Surrogate-model predictions

Q: What does surrogate r2SCAN+rVV10 give for a cubic YPt3 (100)/monoclinic As2Te3 (100) junction (remark: this method failed a lab check: work of separation)?
A: The separation work is 2.25 J/m^2.

Q: What does surrogate r2SCAN+rVV10 give for I4/mmm TiGa3(001) on P63/mmc Er(10-10)?
A: The separation work is 3.1 J/m^2.

Q: What does surrogate r2SCAN+rVV10 give for a tetragonal ZrSiSe (001)/cubic Yb (100) junction?
A: The separation work is 1.77 J/m^2.

Task: estimate the surrogate r2SCAN+rVV10 result for P63mc ZnO(0001)A on R-3m NiBr2(0001).
Answer: separation work 0.38 J/m^2

Q: What does surrogate r2SCAN+rVV10 give for P-3m1 Sb2Te(0001) on P-3m1 MgI2(01-11) (remark: this method failed a lab check: work of separation)?
A: The separation work is 0.24 J/m^2.

Task: estimate the surrogate r2SCAN+rVV10 result for a cubic AlAs (100)/tetragonal LaOBr (001) junction.
Answer: separation work 0.51 J/m^2

Q: What does surrogate r2SCAN+rVV10 give for a face-centered cubic Ni (110)/rhombohedral Pt3Te4 (0001) junction?
A: The separation work is 2.42 J/m^2.

Task: estimate the surrogate r2SCAN+rVV10 result for a hexagonal LaGa2 (0001)/cubic GaSb (110) junction (remark: this method failed a lab check: work of separation).
Answer: separation work 1.82 J/m^2

Task: estimate the surrogate r2SCAN+rVV10 result for a cubic TiRu (100)/rock-salt InTe (100) junction.
Answer: separation work 2.82 J/m^2

Task: estimate the surrogate r2SCAN+rVV10 result for a cubic SrTl (100)/tetragonal BaTiO3 (100) junction (remark: this method failed a lab check: work of separation).
Answer: separation work 2.81 J/m^2

Q: What does surrogate r2SCAN+rVV10 give for a monoclinic Ni3Sn4 (20-1)/monoclinic NbSe3 (001) junction?
A: The separation work is 0.93 J/m^2.

Q: What does surrogate r2SCAN+rVV10 give for P6/mmm VB2(10-11) on P63/mmc AlTi4N3(0001)?
A: The separation work is 4.97 J/m^2.

Q: What does surrogate r2SCAN+rVV10 give for a TaN (10-10) [P-62m]/tetragonal Sr2TiO4 (001) junction (remark: this method failed a lab check: work of separation)?
A: The separation work is 1.95 J/m^2.

Q: What does surrogate r2SCAN+rVV10 give for a cubic RuSi (110)/cubic LaAlO3 (110) junction?
A: The separation work is 1.53 J/m^2.

Task: estimate the surrogate r2SCAN+rVV10 result for P-3m1 PtSe2(0001) on Fm-3m SrS(100) (remark: this method failed a lab check: work of separation).
Answer: separation work 0.4 J/m^2

Q: What does surrogate r2SCAN+rVV10 give for a SiO2 (001) [P4_12_12]/tetragonal Ag2BaGeS4 (001) junction?
A: The separation work is 1.43 J/m^2.